Ti₄MnIr (space group No. 123) / ML-DFT-r2SCAN / transport spin polarisation 0 %
TmMn6In6 (space group I4mm) / ML-DFT-r2SCAN (remark: 4f moments left out) / transport spin polarisation 21 %
Fe₇Sb₄ (space group No. 63) / ML-DFT-r2SCAN / transport spin polarisation 65 %
NiRu₂Ag₈ (space group No. 12) / ML-DFT-r2SCAN / transport spin polarisation 26 %